Estimates for ideal, clean interfaces

Cmcm NbB(010) on Pnma SrH2(011) / surrogate r²SCAN+rVV10 (remark: this method failed a lab check: work of separation) / work of separation W_sep 1.89 J/m^2
RuO2(101) covered by Os(0001) / surrogate r²SCAN+rVV10 (remark: this method has passed no lab check, and failed one on pairs that react) / work of separation W_sep 2.97 J/m^2
NbSe2(0001) on CoSn2(101) / surrogate r²SCAN+rVV10 / work of separation W_sep 0.75 J/m^2
bcc W(100) on PrH2(110) / surrogate r²SCAN+rVV10 / work of separation W_sep 2.8 J/m^2
AgBr(100) on IrP3(100) / surrogate r²SCAN+rVV10 / work of separation W_sep 0.78 J/m^2
Fddd TiSi2(001) on Pm-3m Ti3AlN(100) / surrogate r²SCAN+rVV10 / work of separation W_sep 3.41 J/m^2
Mg4Nb2O9(0001) on K2O(111) / surrogate r²SCAN+rVV10 / work of separation W_sep 0.76 J/m^2
Ir2Si(001) on Pd3Te2(021) / surrogate r²SCAN+rVV10 / work of separation W_sep 2.57 J/m^2